Values estimated by a neural network for materials that may not exist

SrCuGe2 (space group P4/nmm, No. 129) by ML-DFT-r2SCAN -> colour CIELAB (L*) 77.2
Ba2Pt4As3 (space group I-4m2) by ML-DFT-r2SCAN -> width of hyperbolic range 0.000 eV
Sr7Mg4Cu2Ge3Os (space group P-62m) by ML-DFT-r2SCAN -> absorption of a small sphere in water (400 to 700 nm) 21.8 μm²/μm³
Sb2Pd (space group Fd-3m, No. 227) by ML-DFT-r2SCAN -> reflectance (633 nm) 63.6 %